Learned estimates of DFT results for possibly hypothetical materials (not simulated directly)

When AgBeAlTe3 in Cm is calculated with ML-HSE06+D3, the E_form is -0.4 eV per atom.
We ran ML-r²SCAN on Mo alloyed with F (T = 900 K) and found that its grain boundary segregation free energy is -2.6 eV.
When Ba7Au5(100) in C2/m is calculated with an ML model of the study of adsorption in HSE06+D4 (starting from r²SCAN+rVV10's structures), the hydrogen adsorption energy E_ads at the HSE06-D4 level is -0.6 eV.
When the (Ca_Cu + Cu_Ca) defect complex in Ca2CuZn in R3m (charge: 0) is calculated with ML-r²SCAN, the close anti-site pair energy is 1.8 eV.
We ran ML-r²SCAN+rVV10 on AcSe3 in bilayer form (remark: this method failed a lab check) and found that its separation energy per unit area is 0.32 J/m².
When an isolated Pd impurity in Sc in Im-3m is calculated with ML-r²SCAN, the solution energy E_sol (elemental solute reference) is -1.4 eV.
When Pd6Al5 in C2/m is calculated with ML-r²SCAN, the bulk elastic modulus is 159 GPa.
When a missing O atom in Li6HfMgGe2O10 in P-1 is calculated with ML-HSE06 (remark: further charges may be stable), the donor level (+/0) above Ev is 2.8 eV.